# Neural-network predictions for materials that may not exist

Q: What does ML-r2SCAN+rVV10 give for a (102)-oriented tetragonal Hf$_4$RhCu surface (P4/mmm, tetragonal)?
A: The work function is 4.14 eV.

Q: What does ML-r2SCAN with HSE06 band edges give for interstitial Rh in ZnRh2Se4 (Fd-3m) (in the growth that favours it most) (remark: further charges may be stable)?
A: The formation energy with Fermi level in mid gap is 2.19 eV.

Task: estimate the ML-r2SCAN+rVV10 result for a (100)-oriented tetragonal Cs$_5$Ga$_5$Ge$_{12}$Pt$_8$Se$_{50}$ surface (I$\bar{4}$, tetragonal).
Answer: surface energy 0.40 J/m²

Q: What does ML-r2SCAN give for trigonal Ba$_2$SrSn$_6$ (P$\bar{3}$1m, trigonal)?
A: The shear modulus is 19.7 GPa.

Task: estimate the ML-r2SCAN result for Nb3NiAl3Ge2 (P4/mmm).
Answer: predicted band gap 0.00 eV

Task: estimate the ML-HSE06 result for tetragonal PbCa$_2$GeS$_4$ (I$\bar{4}$2m, tetragonal).
Answer: predicted band gap 1.80 eV

Task: estimate the ML-HSE06 result for a (0001)-oriented trigonal HgCa$_2$P$_2$ surface (P$\bar{3}$m1, trigonal) (from the bulk band edges).
Answer: ionization energy 3.81 eV

Task: estimate the ML-r2SCAN+rVV10 with HSE06 band edges result for monolayer Bi$_2$Te$_3$ on a TiN(100) electrode (remark: this method failed a lab check).
Answer: electron barrier -0.89 eV